Approximate values: calculated results with some random noise added.

Approximate hybrid DFT (HSE06) predicts the association energy (isolated defects minus complex) for neutral defects for As on Ge's site next to a vacancy of O in rutile GeO2 (P42/mnm) to be about 1.6 eV.
The approximate hybrid DFT (HSE06) functional places the metastable charge-state transition level (+3/+2) referenced to the VBM for the F_O-C_O associate in monoclinic O₂Zr at about 2.2 eV.
The approximate hybrid DFT (HSE06) result for the association energy (isolated defects minus complex) for Fermi level at the host's own trapped hole's level of the Mg_Ti-Mg_Ti associate in tetragonal O₃SrTi (remark: sensitive to the host's soft mode; the perfect host can distort, which the reference lacks; the host may rearrange around Mg_Ti–Mg_Ti(0); the host may rearrange around Mg_Ti(0)) is about 0.11 eV.
The table lists the approximate HSE06 + spin-orbit coupling Ev(first layer) - Ev(second layer) for Al0.1875Ga0.8125As0.25Sb0.75/In0.75Ga0.25As on InP(001) as 0.46 eV.
The approximate r2SCAN+rVV10 with HSE06 band edges value of the Ec(film) - Ec(substrate) for the trirutile MgSb₂O₆(100)/tetragonal ThOS(001) heterojunction is about -0.69 eV.
Our approximate HSE06 + spin-orbit coupling estimate of the Ev(first layer) - Ev(second layer) for In0.6875Ga0.3125As/In0.8125Ga0.1875P on InP(110) is about 0.52 eV.
